ML-DD-RSH-CAM gives Mn on Zn's site in Zn4V2O9 (P21) (remark: further charges may be stable) a transition level above valence band (0/-1) of 4.65 eV.
ML-hybrid DFT (HSE06) gives F on O's site in YCuO2 (P63/mmc) (remark: further charges may be stable) a transition level above valence band (0/-1) of 2.74 eV.
ML-hybrid DFT (HSE06) predicts that Li on the Mg site in MgCdSn$_{2}$As$_{4}$ (I$\bar{4}$, no. 82) (remark: further charges may be stable) has a transition level above valence band (0/-1) of 0.01 eV.
ML-r2SCAN with HSE06 band edges gives Mg on Si's site in Ca2TiSnSi2O10 (P-1) (remark: further charges may be stable) a transition level above valence band (0/-1) of 1.32 eV.